Learned estimates of DFT results for materials that may not exist (not calculations).

We ran ML-r2SCAN+U on a learned potential's paths on oxygen diffusion via vacancies in chromium metaphosphate (space group Cc) (ion charge: -2, path: the easiest) and found that its migration barrier is 1.0 eV.
When Ba8Cu4Si3Ge9 (space group I-43m) is calculated with ML-r2SCAN+rVV10, the bulk modulus is 51 GPa.
When Mg₂Cd₁₅Ga₂Se₁₅S₅ (space group P2₁) is calculated with ML-r2SCAN+rVV10, the mean lattice thermal conductivity with one isotope of each element at 300 K by the Boltzmann equation in r2SCAN is 2.8 W/(m K).
We ran an ML model of a learned potential on melt-quenched amorphous Si₀.₅₅Sr₀.₃₅Y₀.₁O₁.₁₄₄N₀.₃₀₄ and found that its density is 3.6 g/cm³.
When the Li-Hf-Ga-Cu compound Li₅Hf₆Ga₁₅Cu₁₀ (space group P4/mmm) is calculated with ML-r²SCAN, the estimated band gap is 0.0 eV.
When the Ti-V-Bi-Pb compound TiVBiPb₂ (space group P-1) is calculated with ML-r²SCAN, the estimated band gap is 0.0 eV.
When the (3 1 1) face of Co₂VGe (cobalt vanadium germanide) (space group Fm-3m) is calculated with ML-r²SCAN, the work function is 4.2 eV.
We ran ML-r2SCAN+rVV10 on FrLiCdTe₂ (francium lithium cadmium telluride) (space group P6₃mc) and found that its estimated band gap is 1.8 eV.